Estimated by a model fitted to DFT

[ML-predicted HSE06] polar orthorhombic HfO2 [Pca21], complex of silicon at a hafnium site and interstitial cobalt (remark: shallow levels aren't counted): transition level above valence band (-2/-3) = 5.35 eV
[ML-predicted HSE06] wurtzite GaN, nearest-neighbour pair of a single Ta atom replacing Ga and an extra N atom between lattice sites (remark: shallow levels aren't counted): location of ε(+1/0) above the valence band edge = 2.87 eV
[ML-HSE06] beta-SiC, V_C-Cu_i complex: stabilization energy of the pair in v_C(0) + Cu_i(+1) → v_C–Cu_i(+1) = 2.22 eV